Machine-learning estimates, not calculations

rhombohedral perovskite LAO, complex of Mo replacing La and Ti replacing La (Mo(La)–Ti(La)) by ML-estimated HSE06 (remark: shallow levels aren't counted) -> (1-/0) defect level below the bottom of the conduction band 0.93 eV
HfZrO4 (space group Pc), Al on Hf's site next to a vacancy of O, an ordered alloy by ML-predicted HSE06 (remark: shallow levels aren't counted) -> (0/1+) defect level below the bottom of the conduction band 1.36 eV
4H-SiC (space group P63mc), Ti on Si's site next to vanadium (V, which isn't a vacancy) on Si's site by estimated HSE06 (remark: shallow levels aren't counted) -> (0/1+) defect level below the bottom of the conduction band 2.08 eV
silicon, complex of Se at a substitutional site and interstitial vanadium by ML-HSE06 (remark: shallow levels aren't counted) -> (0/1+) defect level below the bottom of the conduction band 0.17 eV
wurtzite beryllia (space group P6₃mc), complex of Sr replacing Be and interstitial C (Sr(Be)–Cᵢ) by ML-estimated HSE06 (remark: shallow levels aren't counted) -> (1+/2+) defect level below the bottom of the conduction band 6.29 eV
alpha-quartz silicon dioxide (space group P3₂21), complex of interstitial F and interstitial Li (Fᵢ–Liᵢ) by ML-HSE06 (remark: shallow levels aren't counted) -> (2-/0) defect level below the bottom of the conduction band 0.17 eV
c-indium(III) oxide, complex of C replacing O and an In vacancy defect (C(O)–Vac(In)) by ML-predicted HSE06 (remark: shallow levels aren't counted) -> (2+/3+) defect level below the bottom of the conduction band 0.39 eV
sinoite (disilicon dinitride oxide), complex of P replacing Si and interstitial Mn (P(Si)–Mnᵢ) by estimated HSE06 (remark: shallow levels aren't counted) -> (0/1+) defect level below the bottom of the conduction band 3.06 eV
germanium, complex of Zr at a substitutional site and interstitial Mn (Zr(Ge)–Mnᵢ) by ML-predicted HSE06 (remark: shallow levels aren't counted) -> (1+/2+) defect level below the bottom of the conduction band 0.5 eV
rutile SnO2 (space group P42/mnm), Ca on Sn's site next to In on Sn's site by surrogate HSE06 (remark: shallow levels aren't counted) -> (2-/1-) defect level below the bottom of the conduction band 1.4 eV
cubic Sc2O3 (space group Ia-3), Cl on O's site next to interstitial Sc by estimated HSE06 (remark: shallow levels aren't counted) -> (2+/3+) defect level below the bottom of the conduction band 1.57 eV
monoclinic zirconium dioxide, complex of P replacing Zr and Sc replacing Zr (P(Zr)–Sc(Zr)) by estimated HSE06 (remark: shallow levels aren't counted) -> (1+/2+) defect level below the bottom of the conduction band 4.93 eV